Surrogate-model predictions

{"compound": "P63/mmc Sr(0001)/C2/m TaSb2(001) stack", "method": "surrogate r2SCAN+rVV10", "work of separation (WoS) [J m⁻²]": 2.14}
{"compound": "Fm-3m Co2MnSi(110)/C2/c Ba2ZnO3(001) stack", "method": "surrogate r2SCAN+rVV10", "remark": "this method failed a lab check: work of separation", "work of separation (WoS) [J m⁻²]": 1.13}
{"compound": "Im-3m Fe(110)/C2/m As2Te3(100) stack", "method": "surrogate r2SCAN+rVV10", "remark": "this method failed a lab check: work of separation", "work of separation (WoS) [J m⁻²]": 2.35}
{"compound": "C2/m Nb6C5(11-1)/F-43m ZnS(110) stack", "method": "surrogate r2SCAN+rVV10", "remark": "this method failed a lab check: work of separation", "work of separation (WoS) [J m⁻²]": 2.02}
{"compound": "I4/mcm Nb5Si3(110) on P63/mmc NiAs(10-10)", "method": "surrogate r2SCAN+rVV10", "work of separation (WoS) [J m⁻²]": 3.23}
{"compound": "F-43m InP(100)/C2/m BiSe2(100) stack", "method": "surrogate r2SCAN+rVV10", "work of separation (WoS) [J m⁻²]": 1.63}
{"compound": "Pm-3m TiRu(110)/R-3 Ba2BiSbO6(11-20) stack", "method": "surrogate r2SCAN+rVV10", "remark": "this method failed a lab check: work of separation", "work of separation (WoS) [J m⁻²]": 3.33}
{"compound": "I-42d AgGaSe2(101)/P63mc CdS(10-10) stack", "method": "surrogate r2SCAN+rVV10", "work of separation (WoS) [J m⁻²]": 0.44}
{"compound": "P63/mmc Ti3AlC2(0001)/F-43m InP(111)A stack", "method": "surrogate r2SCAN+rVV10", "remark": "this method failed a lab check: work of separation", "work of separation (WoS) [J m⁻²]": 3.33}
{"compound": "P42/mnm CrO2(100)/Cmcm BaPdS2(110) stack", "method": "surrogate r2SCAN+rVV10", "remark": "this method failed a lab check: work of separation", "work of separation (WoS) [J m⁻²]": 0.94}
{"compound": "P3121 BeF2(10-10)/Fmmm Cs2P3(001) stack", "method": "surrogate r2SCAN+rVV10", "work of separation (WoS) [J m⁻²]": 0.58}
{"compound": "P63/mmc Zr(10-11) on Pbam Ca2SnO4(010)", "method": "surrogate r2SCAN+rVV10", "remark": "this method failed a lab check: work of separation", "work of separation (WoS) [J m⁻²]": 5.03}